Estimates, from a fitted model

Columns: ML-estimated elastic constant C44 [gigapascals]; ML-estimated formation enthalpy [eV/atom]
TlP: 31.6, 0.00